Task: estimate the ML-r²SCAN+rVV10 with HSE06 band edges result for the orthorhombic Rb₂S₃ (010)/Li₃AgO₂ (001) [Ibam] heterointerface.
Answer: conduction band offset ΔE_c (positive if lower in the substrate) -1.20 eV

Q: What does ML-r²SCAN+rVV10 with HSE06 band edges give for R-3m LiRhO2(10-14) on Pm-3m BaSnO3(110)?
A: The conduction band offset ΔE_c (positive if lower in the substrate) is 2.75 eV.